Q: What does ML-r2SCAN give for TiSnO3F2 (space group P-1)?
A: The electron effective mass is 2.43 m_e.

Q: What does ML-r2SCAN give for the silver zinc rhodium fluoride AgZnRhF₆ (space group P3̄1c, #163)?
A: The electron effective mass is 5.8 m_e.

Task: estimate the ML-r2SCAN result for Ra2SrMoO6 (space group P21/c).
Answer: electron effective mass 0.91 m_e

Task: estimate the ML-r2SCAN result for V₃Ca₅O₁₂Cl apatite.
Answer: electron effective mass 14.9 m_e

Q: What does ML-r2SCAN give for KCeTiSbO6 (space group P1)?
A: The electron effective mass is 25.4 m_e.

Task: estimate the ML-r²SCAN+U result for the copper vanadium oxide Cu₂V₂O₇ (space group P2₁/c, #14).
Answer: electron effective mass 9.6 m_e

Task: estimate the ML-r²SCAN+rVV10 result for Ba₅RbSe₃Cl₈ (space group I4₁md, #109).
Answer: electron effective mass 4.6 m_e

Task: estimate the ML-r²SCAN+rVV10 result for Hg₃Ta₂TeO₄F₁₀ (space group Fdd2, #43).
Answer: electron effective mass 1.14 m_e

Q: What does ML-r2SCAN give for the barium technetium fluoride Ba₂TcF₈ (space group C2/m, #12)?
A: The electron effective mass is 29 m_e.

Task: estimate the ML-r²SCAN+rVV10 result for CdRuBr6 (space group C2/m).
Answer: electron effective mass 6.7 m_e

Task: estimate the ML-r²SCAN+rVV10 result for SrTlBr₂Cl (space group Cmcm, #63).
Answer: electron effective mass 0.63 m_e

Task: estimate the ML-r²SCAN+rVV10 result for C38H32F2Na2Si2 (space group P-1).
Answer: electron effective mass 4.9 m_e

Task: estimate the ML-r²SCAN+rVV10 result for the tin lead selenide SnPb₄Se₅ (space group Immm, #71).
Answer: electron effective mass 0.170 m_e

Q: What does ML-r²SCAN+U give for Ni2Sn3O8 (space group C2/m)?
A: The electron effective mass is 0.30 m_e.

Q: What does ML-r²SCAN+rVV10 give for Er2Ti2O7 (space group Fd-3m)?
A: The electron effective mass is 1.22 m_e.

Task: estimate the ML-r2SCAN result for BaCu(SeO3)2 (space group Pmn21).
Answer: electron effective mass 8.9 m_e